Surrogate-model predictions

IrGe(011) [Pnma] on top of CaCN2(01-12) [R-3m] by ML-estimated r2SCAN+rVV10 (remark: this method failed a lab check: work of separation) → work of interfacial separation 1.05 J/m2
Imm2 Cu2SnTe3(101) on P63/mmc PdTe(0001) by ML-estimated r2SCAN+rVV10 → work of interfacial separation 1.48 J/m2
YAg(111) [Pm-3m] on top of CoAl(110) [Pm-3m] by ML-estimated r2SCAN+rVV10 → work of interfacial separation 2.69 J/m2
Ti3O(0001) [P-31c] on top of FeAs2(010) [Pnnm] by ML-estimated r2SCAN+rVV10 (remark: this method failed a lab check: work of separation) → work of interfacial separation 4.14 J/m2
CaTe(100) [Fm-3m] on top of TiO2(100) [P42/mnm] by ML-estimated r2SCAN+rVV10 → work of interfacial separation 0.82 J/m2
MgTiO3(0001) [R-3] on top of Ba2TiSi2O8(100) [P4bm] by ML-estimated r2SCAN+rVV10 → work of interfacial separation 1.15 J/m2
CoGe2(201) [Cmce] on top of Bi2O3(10-1) [P21/c] by ML-estimated r2SCAN+rVV10 (remark: this method failed a lab check: work of separation) → work of interfacial separation 0.5 J/m2
Zr5Al3C(10-10) [P63/mcm] on top of CaTiO3(010) [Pnma] by ML-estimated r2SCAN+rVV10 (remark: this method failed a lab check: work of separation) → work of interfacial separation 2.06 J/m2
InF3(0001) [R-3c] on top of Sr3V2O8(0001) [R-3m] by ML-estimated r2SCAN+rVV10 → work of interfacial separation 0.63 J/m2
Co(10-11) [P63/mmc] on top of Mo5Si3(110) [I4/mcm] by ML-estimated r2SCAN+rVV10 → work of interfacial separation 4.31 J/m2
Nb(110) [Im-3m] on top of PdF4(100) [Fdd2] by ML-estimated r2SCAN+rVV10 (remark: this method failed a lab check: work of separation) → work of interfacial separation 7.1 J/m2
TiC(100) [Fm-3m] on top of Ti2AlC(0001) [P63/mmc] by ML-estimated r2SCAN+rVV10 → work of interfacial separation 4.1 J/m2
KPrO2(10-14) [R-3m] on top of Mg3Nb6O11(11-20) [P-3m1] by ML-estimated r2SCAN+rVV10 → work of interfacial separation 1.17 J/m2
YGe(010) [Cmcm] on top of PtCoO2(01-12) [R-3m] by ML-estimated r2SCAN+rVV10 → work of interfacial separation 2.69 J/m2
Co(110) [Fm-3m] on top of BaPbO3(121) [Imma] by ML-estimated r2SCAN+rVV10 (remark: this method failed a lab check: work of separation) → work of interfacial separation 3.19 J/m2
P4/mmm MnPt(101) on Fm-3m CaS(100) by ML-estimated r2SCAN+rVV10 (remark: this method failed a lab check: work of separation) → work of interfacial separation 0.92 J/m2